# ML estimates for possibly hypothetical materials

Calculations on In0.125Ga0.875As0.1875Sb0.8125/GaSb on In0.9375Al0.0625As0.4375Sb0.5625(001) with ML-HSE06+SOC (remark: this method failed a lab check) yield a conduction band offset ΔEc (positive if lower in the first layer) of 0.26 eV.
Calculations on Cs4CdSb2 (#166) with ML-r²SCAN+rVV10 yield an E_f of -0.57 eV per atom.